Machine-learning estimates, not calculations

## cubic KHgF₃(100)/hexagonal GaN(101̄0)
estimated r²SCAN+rVV10 results
work of separation: 2.43 J/m²

## hexagonal Nb₂GaC(101̄0)/tetragonal HfGeO₄(112)
estimated r²SCAN+rVV10 results
remark: this method failed a lab check: work of separation
work of separation: 2.08 J/m²